Output of a DFT surrogate for known or invented materials

Compound  Symmetry  Functional  Remark  Predicted direct gap E_g^dir [eV]
K3TbTe4P2O17  R-3c, #167  ML-r2SCANh  4f levels left out  4.64
MgAlGaSiN4  Cm, #8  ML-r2SCAN  -  4.01
CdSi5C5  P3m1, #156  ML-r2SCAN  -  1.94
TlSrGaF6  P312, #149  ML-r2SCAN  -  5.42
YCuMgO3  R3m  ML-HSE06  -  4.06
Hf2Zr2Os2PdZnSb4  C2, #5  ML-r2SCAN  -  1.11
TiNF7  P-1, #2  ML-r2SCAN+U+rVV10  -  4.79
Rb2LaScTe4  P2/m  ML-r2SCAN+rVV10  -  1.52
NiMgSiO4  P42/m  ML-r2SCAN+U  -  3.80
Ge18H24N2O10S2  P-1  ML-r2SCAN+rVV10  -  2.97
IrS2  Pbca  ML-HSE06  -  1.49
Ra2LaNbO6  Fm-3m  ML-HSE06  -  4.59
SnTaBO5  C2/c, #15  ML-r2SCAN+U  -  2.55
Y6Ag4Ge3Sb4Se12S10  Fd-3m, #227  ML-r2SCAN+rVV10  -  0.85
Mg9Ga2P8  Cc, #9  ML-HSE06  -  1.93
Mg3AlN3  P63/m, #176  ML-r2SCAN+rVV10  -  2.44
K2Na3Li3In2Ag2O8  Pnnm, #58  ML-r2SCAN  -  2.28
CsPu(CO3)2  C2/c, #15  ML-HSE06  -  3.67
RaSnF4  P4/nmm, #129  ML-r2SCAN+rVV10  -  3.91
BaAgNiF6  C2, #5  ML-GW (G0W0 from r2SCAN)  -  2.55
Cs3MgTh3S8  P-1  ML-HSE06  -  0.83
TlBiF6  R-3, #148  ML-HSE06  -  4.52
Bi3BS6  Cmc21, #36  ML-r2SCAN  -  1.74
Cs2CeBr2Cl4  C2/m, #12  ML-HSE06  -  3.01
Sr2NbN3  Cmce, #64  ML-r2SCAN  -  2.47
C10H20Cl2CuBi4O10  P-1  ML-r2SCAN+rVV10  -  2.07
NH4TiOF3  Pma2, #28  ML-r2SCAN+rVV10  -  3.32
Cs8Ca4Lu2Ni3Bi2O20  P1, #1  ML-r2SCAN+U  -  1.13
Cu8Ga7OsCl16  P1  ML-HSE06  -  1.62
Cs6CdCl8  Fm-3m  ML-r2SCAN+rVV10  -  4.54
C14H12O2Se  C2/c, #15  ML-r2SCAN+rVV10  -  3.48
Cs2RbInF6  Fm-3m  ML-r2SCAN  -  6.61